Machine-learning estimates, not calculations

Task: estimate the estimated r2SCAN result for Mo_i^+3 in GeO2 (α-quartz).
Answer: long-range migration barrier 1.12 eV

Task: estimate the estimated HSE06 result for the +4 state of the Hf_Si–V_Si complex in SiC (space group F-43m) (3C).
Answer: migration energy 4.69 eV

Q: What does estimated r2SCAN give for O-site P with an adjacent O vacancy with charge +3 in HfSiO4 (zircon-type)?
A: The migration barrier is 2.5 eV.

Task: estimate the ML-predicted r2SCAN result for Br migration by the interstitial mechanism in Al2O3 (space group R-3c) (corundum, charge +3).
Answer: migration barrier 2.73 eV